Machine-learning estimates, not calculations

compound  method  remark  interfacial work of separation [J/m²]
C15 YRh2(111)/cubic HfPdSn(100)  ML-r2SCAN+rVV10  this method failed a lab check: work of separation  3.24
tetragonal CoGa3(001)/hexagonal Zr(0001)  ML-r2SCAN+rVV10  -  3.6
trigonal Ta2C(0001)/trigonal CaI2(0001)  ML-r2SCAN+rVV10  this method failed a lab check: work of separation  0.39
orthorhombic SrSnO3(001)/cubic Na2Se(110)  ML-r2SCAN+rVV10  -  0.96
face-centered cubic Ni(110)/orthorhombic Cu2GeTe3(010)  ML-r2SCAN+rVV10  -  2.4
Nb-ended aluminium diboride-structured NbB2(0001) covered by Tl(0001)  ML-r2SCAN+rVV10  this method has passed no lab check, and failed one on pairs that react  2.39
cubic La(100)/rhombohedral RbYS2(10-14)  ML-r2SCAN+rVV10  this method failed a lab check: work of separation  0.85
Fm-3m Cu(100) on I4/m Ti4O5(101)  ML-r2SCAN+rVV10  -  2.84
hexagonal Ti(10-11)/hexagonal MoS2(0001)  ML-r2SCAN+rVV10  this method failed a lab check: work of separation  2.67
trigonal Ti6O(10-10)/C40 TaGe2(10-11)  ML-r2SCAN+rVV10  -  4.47
L12 Ni3Si(110)/CsCl-type NdHg(111)  ML-r2SCAN+rVV10  -  3.34
P4/mmm CoPt(001) on P-3m1 La2O3(0001)  ML-r2SCAN+rVV10  this method failed a lab check: work of separation  1.58